Surrogate-model predictions for materials that may not exist.

formula & symmetry & system & functional & ionization potential (IP) [eV] \\
\hline
(100) Rb$_{2}$LiVCl$_{6}$ surface & C2/m & from the bulk band edges & ML-HSE06 & 6.88 \\
(010) GeSe$_{2}$ surface & Ibam & from the bulk band edges & ML-r2SCAN+rVV10 & 5.95 \\
(010) ordered Mg$_{0.5}$Zn$_{0.5}$O surface & Cmmm & from the bulk band edges & ML-r²SCAN & 6.31 \\
(011) KAuNpSe$_{3}$ surface & Cmcm & from the bulk band edges & ML-HSE06 & 5.69 \\
Sr4GeAs4 & P-43n & (110) surface, from the bulk band edges & ML-r2SCAN+rVV10 & 3.21 \\
(11$\bar{2}$0) NCr(BO$_{3}$)$_{2}$ surface & R$\bar{3}$ & from the bulk band edges & ML-HSE06 & 8.51 \\
(11$\bar{3}$) Y$_{2}$MgIrO$_{6}$ surface & P2$_{1}$/c & from the bulk band edges & ML-r²SCAN & 4.81 \\
(20$\bar{2}$3) CdI2-type CoBr$_{2}$ surface & - & from the bulk band edges & ML-HSE06 & 7.66 \\
(01$\bar{1}$3) CaI$_{2}$ surface & P$\bar{3}$m1 & from the bulk band edges & ML-HSE06 & 6.98 \\
(0001) Mg$_{2}$CdSeTe$_{2}$ surface & R3 & from the bulk band edges & ML-HSE06 & 6.55 \\
(001) RbAlH$_{4}$ surface & I4$_{1}$/a & from the bulk band edges & ML-r²SCAN & 6.27 \\
(114) Cs$_{3}$Mg$_{2}$F$_{7}$ surface & I4/mmm & from the bulk band edges & ML-r²SCAN & 7.15 \\